monolayer SnSe in contact with Sc(0001)
functional: ML-r²SCAN+rVV10
work of adhesion W_adh for rigid separation: 4.24 J/m²

monolayer ZrSe3 in contact with PdTe2
functional: ML-r²SCAN+rVV10
work of adhesion W_adh for rigid separation: 0.32 J/m²

monolayer MoSSe (S side down) in contact with TiC(100)
functional: ML-r²SCAN+rVV10
work of adhesion W_adh for rigid separation: 0.48 J/m²

monolayer h-BN on TaC(100)
functional: ML-r²SCAN+rVV10
work of adhesion W_adh for rigid separation: 0.42 J/m²

monolayer ZrS3 on Ir(111)
functional: ML-r²SCAN+rVV10
work of adhesion W_adh for rigid separation: 2.01 J/m²

monolayer HfS2 in contact with Zr(0001)
functional: ML-r²SCAN+rVV10
work of adhesion W_adh for rigid separation: 2.89 J/m²

monolayer TiS3 on HfN(100)
functional: ML-r²SCAN+rVV10
work of adhesion W_adh for rigid separation: 3.55 J/m²

monolayer GaTe in contact with Pd(111)
functional: ML-r²SCAN+rVV10
work of adhesion W_adh for rigid separation: 1.44 J/m²

monolayer SnO in contact with TaC(100)
functional: ML-r²SCAN+rVV10
work of adhesion W_adh for rigid separation: 0.74 J/m²

monolayer MoS2 on Ru(0001)
functional: ML-r²SCAN+rVV10
work of adhesion W_adh for rigid separation: 1.71 J/m²

monolayer PbI2 in contact with Pb(100)
functional: ML-r²SCAN+rVV10
work of adhesion W_adh for rigid separation: 0.22 J/m²

monolayer Bi2Se3 in contact with Y(0001)
functional: ML-r²SCAN+rVV10
work of adhesion W_adh for rigid separation: 5.33 J/m²

monolayer WSSe (S side down) in contact with Os(0001)
functional: ML-r²SCAN+rVV10
work of adhesion W_adh for rigid separation: 1.36 J/m²

monolayer SnSe in contact with Y(10-10)
functional: ML-r²SCAN+rVV10
work of adhesion W_adh for rigid separation: 4.08 J/m²

monolayer WSSe (S side down) on Pd(100)
functional: ML-r²SCAN+rVV10
work of adhesion W_adh for rigid separation: 1.50 J/m²

monolayer GaTe in contact with Ru(11-20)
functional: ML-r²SCAN+rVV10
work of adhesion W_adh for rigid separation: 2.28 J/m²